Machine-learning estimates for real and hypothetical materials (not simulated directly):

1. triclinic Ca2Ni(OH)6 (#1): ML-r2SCAN+U (remark: without LO-TO splitting) highest Γ-point phonon frequency 3775 cm-1
2. YF3 (P63/m): ML-r2SCAN+rVV10 (remark: without LO-TO splitting) highest Γ-point phonon frequency 469 cm-1
3. monoclinic InYO3 (#7): ML-B3LYP (remark: without LO-TO splitting) highest Γ-point phonon frequency 629 cm-1
4. CaLaNb2O3N3 (P1): ML-hybrid DFT (HSE06) (remark: without LO-TO splitting) highest Γ-point phonon frequency 933 cm-1
5. trigonal Cs2NaLiCe2Br12 (#163): ML-r2SCAN+rVV10 (remark: without LO-TO splitting) highest Γ-point phonon frequency 254 cm-1
6. FeTi2MoO8 (P21): ML-r2SCAN+U (remark: without LO-TO splitting) highest Γ-point phonon frequency 828 cm-1
7. rhombohedral Al24As14P7N3 (#160): ML-DFT (r2SCAN) (remark: without LO-TO splitting) highest Γ-point phonon frequency 579 cm-1
8. orthorhombic Ca3Sc4Ga2O12 (#62): ML-r2SCAN0 (remark: without LO-TO splitting) highest Γ-point phonon frequency 780 cm-1
9. trigonal Zn2Ge(CN2)N2 (#164): ML-DFT (r2SCAN) (remark: without LO-TO splitting) highest Γ-point phonon frequency 2145 cm-1
10. orthorhombic HgAgCoSe3 (#63): ML-r2SCAN+rVV10 (remark: without LO-TO splitting) highest Γ-point phonon frequency 263 cm-1
11. Ag2HgGeTe3S (Cm): ML-r2SCAN+rVV10 (remark: without LO-TO splitting) highest Γ-point phonon frequency 348 cm-1
12. rhombohedral KLuO2 (#166): ML-hybrid DFT (HSE06) (remark: without LO-TO splitting) highest Γ-point phonon frequency 506 cm-1
13. scheelite-type LuAsO4: ML-DFT (r2SCAN) (remark: without LO-TO splitting) highest Γ-point phonon frequency 831 cm-1
14. monoclinic CaSbAlSiO6 (#5): ML-DFT (r2SCAN) (remark: without LO-TO splitting) highest Γ-point phonon frequency 1027 cm-1
15. VO(AsO4) (P-42m): ML-DFT (r2SCAN) (remark: without LO-TO splitting) highest Γ-point phonon frequency 1021 cm-1
16. tetragonal Fe4Co2Ge3Pb3Se12 (#82): ML-DFT (r2SCAN) (remark: without LO-TO splitting) highest Γ-point phonon frequency 278 cm-1
17. Cu2AlS3 (Cc): ML-DFT (r2SCAN) (remark: without LO-TO splitting) highest Γ-point phonon frequency 444 cm-1
18. orthorhombic ordered BaSe0.5Te0.5 (#59): ML-r2SCAN+rVV10 (remark: without LO-TO splitting) highest Γ-point phonon frequency 133 cm-1
19. tetragonal CaB2S4 (#82): ML-DFT (r2SCAN) (remark: without LO-TO splitting) highest Γ-point phonon frequency 733 cm-1
20. orthorhombic CoNi11GeO16 (#47): ML-r2SCAN+U (remark: without LO-TO splitting) highest Γ-point phonon frequency 666 cm-1
21. SnBi12Ir2S24 (P4/mmm): ML-DFT (r2SCAN) (remark: without LO-TO splitting) highest Γ-point phonon frequency 355 cm-1
22. rhombohedral Sn3TiTe6 (#146): ML-DFT (r2SCAN) (remark: without LO-TO splitting) highest Γ-point phonon frequency 199 cm-1
23. Ba3SrSc2Ta2O12 (I-42d): ML-r2SCANh (remark: without LO-TO splitting) highest Γ-point phonon frequency 840 cm-1
24. rhombohedral AlO(NO3) (#146): ML-hybrid DFT (HSE06) (remark: without LO-TO splitting) highest Γ-point phonon frequency 1617 cm-1
25. Na4SrSb2 (R-3m): ML-r2SCAN+rVV10 (remark: without LO-TO splitting) highest Γ-point phonon frequency 183 cm-1
26. orthorhombic NbOCl3 (#63): ML-r2SCAN+rVV10 (remark: without LO-TO splitting) highest Γ-point phonon frequency 727 cm-1
27. monoclinic Pr(NO3)2(OH)2·2H2O (#15): ML-r2SCAN+rVV10 (remark: without LO-TO splitting) highest Γ-point phonon frequency 3767 cm-1
28. rhombohedral Sr2NBr (#166): ML-r2SCAN+rVV10 (remark: without LO-TO splitting) highest Γ-point phonon frequency 385 cm-1
29. monoclinic NiPd2 (#15): ML-DFT (r2SCAN) (remark: without LO-TO splitting) highest Γ-point phonon frequency 230 cm-1
30. monoclinic Rb17Nd3Si3PbO21 (#8): ML-DFT (r2SCAN) (remark: without LO-TO splitting) highest Γ-point phonon frequency 848 cm-1
31. hexagonal Al12O17 (#194): ML-r2SCANh (remark: without LO-TO splitting) highest Γ-point phonon frequency 975 cm-1
32. SrThAl2Se3O3 (C2/c): ML-r2SCAN+U (remark: without LO-TO splitting) highest Γ-point phonon frequency 866 cm-1